Surrogate-model predictions

* Mo(100) on RbLuSe₂(101̄1): estimated r2SCAN+rVV10 (remark: this method failed a lab check: work of separation) interface separation energy 1.09 J/m²
* Hf₂Si(211) on YB₂(101̄1): estimated r2SCAN+rVV10 interface separation energy 2.73 J/m²
* C2/m NbTe2(20-1) on P63/mmc Ru(0001): estimated r2SCAN+rVV10 interface separation energy 1.92 J/m²
* CuSe₂(010) on Bi₂Ir₂O₇(110): estimated r2SCAN+rVV10 interface separation energy 1.37 J/m²
* LiZn(100) on VB₂(101̄2): estimated r2SCAN+rVV10 interface separation energy 3.02 J/m²
* Ru(101̄1) on Pd₃B(001): estimated r2SCAN+rVV10 interface separation energy 3.93 J/m²
* Pm(0001) on In₂Se₃(101̄0): estimated r2SCAN+rVV10 (remark: this method failed a lab check: work of separation) interface separation energy 2.44 J/m²
* CoCr₂O₄(100) on Sr₃Sn₂O₇(100): estimated r2SCAN+rVV10 interface separation energy 1.67 J/m²
* Pa(110) on fcc Co(100): estimated r2SCAN+rVV10 interface separation energy 5.26 J/m²
* Fe₂B(001) on TaP(001): estimated r2SCAN+rVV10 interface separation energy 4.75 J/m²
* cubic NbN(100) on MnPt(001): estimated r2SCAN+rVV10 interface separation energy 2.75 J/m²
* CdP₂(010) on AlN(112̄0): estimated r2SCAN+rVV10 interface separation energy 0.73 J/m²